# ML estimates for real and hypothetical materials

We ran ML-r2SCAN+rVV10 with HSE06 band edges on SrMg₂N₂(101̄1) covered by Ag(111) (remark: this method failed a lab check) and found that its Φ_Bn is 2.02 eV.